Machine-learning estimates, not calculations

crystal	functional	remark	result
AgLaOS (102) [P4/nmm]/CaMg2Bi2 (0001) [P-3m1] stack	estimated r2SCAN+rVV10	-	work of separation (WoS) 1.07 J m⁻²
WC (10-10) [P-6m2]/CaPdF6 (11-20) [R-3] stack	estimated r2SCAN+rVV10	this method failed a lab check: work of separation	work of separation (WoS) 1.26 J m⁻²
BaO (100) [Fm-3m]/CaSnO3 (001) [Pnma] stack	estimated r2SCAN+rVV10	-	work of separation (WoS) 0.7 J m⁻²
Pbam Ca2SnO4(101) on R-3m AgScO2(01-12)	estimated r2SCAN+rVV10	-	work of separation (WoS) 1.25 J m⁻²
TbMg (100) [Pm-3m]/GdTaO4 (001) [P2/c] stack	estimated r2SCAN+rVV10	this method failed a lab check: work of separation	work of separation (WoS) 2.13 J m⁻²
TiN (001) on top of Si2N2O (010)	estimated r2SCAN+rVV10	this method failed its lab check	interfacial cleavage energy 1.82 J m⁻²
P-3m1 SnSe2(0001) on Fm-3m Xe(111)	estimated r2SCAN+rVV10	-	work of separation (WoS) 0.15 J m⁻²
V2C (010) [Pbcn]/TeO3 (10-11) [R-3c] stack	estimated r2SCAN+rVV10	this method failed a lab check: work of separation	work of separation (WoS) 5.77 J m⁻²
Sr2ZnN2 (001) [I4/mmm]/CaGeN2 (001) [I-42d] stack	estimated r2SCAN+rVV10	-	work of separation (WoS) 1.81 J m⁻²
Zr (0001) [P63/mmc]/Fe2O3 (0001) [R-3c] stack	estimated r2SCAN+rVV10	this method failed a lab check: work of separation	work of separation (WoS) 3.57 J m⁻²
Pm-3m YPd3(100) on I-42m Cu2HgGeS4(001)	estimated r2SCAN+rVV10	this method failed a lab check: work of separation	work of separation (WoS) 2.44 J m⁻²
Zr5Al3C (10-10) [P63/mcm]/Si3Ge (210) [P-4m2] [diamond structure (310)] stack	estimated r2SCAN+rVV10	this method failed a lab check: work of separation	work of separation (WoS) 3.13 J m⁻²
Im-3m Mo(110) on P63mc CdS(10-10)	estimated r2SCAN+rVV10	this method failed a lab check: work of separation	work of separation (WoS) 2.05 J m⁻²
Ti5Al2C3 (0001) [R-3m]/Hf2Si (101) [I4/mcm] stack	estimated r2SCAN+rVV10	-	work of separation (WoS) 3.69 J m⁻²
ThNi2 (0001) [P6/mmm]/ScNi2 (111) [Fd-3m] stack	estimated r2SCAN+rVV10	-	work of separation (WoS) 3.94 J m⁻²
W2C (101) [Pbcn]/MnIr (110) [P4/mmm] stack	estimated r2SCAN+rVV10	-	work of separation (WoS) 4.45 J m⁻²
Hf (0001) [P63/mmc]/BaTiSi3O9 (0001) [P-6c2] stack	estimated r2SCAN+rVV10	this method failed a lab check: work of separation	work of separation (WoS) 2.73 J m⁻²
Mg (10-11) [P63/mmc]/ThNi2 (10-10) [P6/mmm] stack	estimated r2SCAN+rVV10	-	work of separation (WoS) 2.87 J m⁻²
NbGa3 (001) [I4/mmm]/Ba2SnO4 (001) [I4/mmm] stack	estimated r2SCAN+rVV10	this method failed a lab check: work of separation	work of separation (WoS) 0.78 J m⁻²
Nb3Se4 (10-10) [P63/m]/AlInP2 (100) [P-4m2] [zincblende (110)] stack	estimated r2SCAN+rVV10	this method failed a lab check: work of separation	work of separation (WoS) 1.06 J m⁻²
Ag (100) [Fm-3m]/Ni3Sn4 (100) [C2/m] stack	estimated r2SCAN+rVV10	-	work of separation (WoS) 2.05 J m⁻²
Fm-3m TaC(100) on Cmcm AgCuS(110)	estimated r2SCAN+rVV10	this method failed a lab check: work of separation	work of separation (WoS) 1.11 J m⁻²
NiGe (001) [Pnma]/CuAu (110) [P4/mmm] stack	estimated r2SCAN+rVV10	-	work of separation (WoS) 2.39 J m⁻²
Ce (111) on top of W2C (101)	estimated r2SCAN+rVV10	this method has passed no lab check, and failed one on pairs that react	interfacial cleavage energy 3.98 J m⁻²